* NaCaPbInSe4 (Imma, No. 74): ML-HSE06 hybrid DFT estimated Eg 0.3 eV